compound  symmetry  functional  modulus of elasticity in tension [GPa]
MgVZn$_2$  P4/mmm  ML-r²SCAN  134
ordered Zr$_{0.25}$Ti$_{0.75}$Mg  Im$\bar{3}$m  ML-PBEsol  85